Machine-learning estimates, not calculations

* ZrGe(010) [Pnma]/CuInSe2(101) [I-42d] junction: ML-r2SCAN+rVV10 (remark: this method failed a lab check: work of separation) work of separation 1.56 J/m²